| Formula | Symmetry | Case | Theory | Remark | Result |
|---|---|---|---|---|---|
| AlP0.3125Sb0.6875/GaAs0.3125Sb0.6875 on InP(001) | - | - | ML-HSE06 with spin–orbit coupling | this method failed a lab check | barrier height for holes going from AlP0.3125Sb0.6875 to GaAs0.3125Sb0.6875 -0.5 eV |
| KLiHfO3 | Cmcm | - | ML-r²SCAN | - | predicted E_g 4.9 eV |
| amorphous SiO2/HfO2 with an oxide layer of 50% Ga and 50% Sc, at 10.9×10¹⁴ cations/cm² | - | - | ML-r²SCAN | a learned potential made the glass; this method failed a lab check; the HfO2 is largely crystalline | V_th shift -0.03 V |
| InSb | P6_3mc, hexagonal | Mg substitutional on In | ML-r2SCAN+rVV10 with HSE06 band edges | further charges may be stable | acceptor ionization energy (0/-) 0.0 eV |
| monolayer HfSe2 on AuAl2(111) | - | - | ML-r2SCAN+rVV10 with HSE06 band edges | this method failed a lab check | electron barrier height 0.2 eV |
| Ba2CuMoO6 | I4/mmm, tetragonal | - | ML-r²SCAN | - | effective mass of electrons 3 m0 |
| Ta2Ni on a BeTe(001) substrate | - | - | ML-r²SCAN | - | interfacial energy per unit area (γ_int) 1.2 J m-2 |
| AgBTe2 | Pna2_1, orthorhombic | (100) slab, from the bulk band edges | ML-HSE06 | - | E_vac − E_VBM 5.1 eV |
| ScAg on a Ge(110) substrate | - | - | ML-r2SCAN with HSE06 band edges | this method failed a lab check | electron barrier height 0.5 eV |
| Bi | R-3m, rhombohedral | dilute Ga dopant | ML-r2SCAN+rVV10 | - | heat of solution ΔH_sol from the pure element 0.6 eV |
| CuZn(110) on WO2(100) (tugarinovite structure) | - | - | ML-r2SCAN+rVV10 | this method failed a lab check | interfacial work of separation 1.4 J m-2 |
| Au2P2S6 | R-3m | - | ML-r²SCAN | - | incompressibility 15 GPa |